At the ML-r²SCAN level, Hf6PtSb in Pm-3 shows a permittivity at 633 nm (ε1) of -10.7. At the ML-r²SCAN level, CeAuGa in Pnma shows a permittivity at 633 nm (ε1) of -1.3. According to ML-r²SCAN, ordered Hf3.5Zr3.5Ge in F222 has a permittivity at 633 nm (ε1) of -2.8. According to ML-r²SCAN, Ru2ScB2 in Cmmm has a permittivity at 633 nm (ε1) of 11.2. According to ML-r²SCAN, Ag6MnO in P4/mmm has a permittivity at 633 nm (ε1) of -7.4. At the ML-r²SCAN level, AlV12Ga2Si in Cmc21 shows a permittivity at 633 nm (ε1) of 2.5. According to ML-r²SCAN, La6W5N15 in P4/mmm has a permittivity at 633 nm (ε1) of 9.7. At the ML-r²SCAN level, MgPd6Sn in P4/mmm shows a permittivity at 633 nm (ε1) of -6.9.